Estimated by a model fitted to DFT

formula, method, remark, W_sep [J m-2]
NbRu (111) (P4/mmm) on a KHoS2 (10-14) (R-3m) substrate, ML-r²SCAN+rVV10, this method failed a lab check: work of separation, 1.9
Ni3P (101) (I-4) on an Ag2SiO3 (010) (P212121) substrate, ML-r²SCAN+rVV10, this method failed a lab check: work of separation, 2.1
F-43m BAs(111)B on P-6c2 BaTiSi3O9(0001), ML-r²SCAN+rVV10, -, 1.3
PtCoO2 (01-12) (R-3m) on an AuBr (001) (P42/ncm) substrate, ML-r²SCAN+rVV10, this method failed a lab check: work of separation, 0.4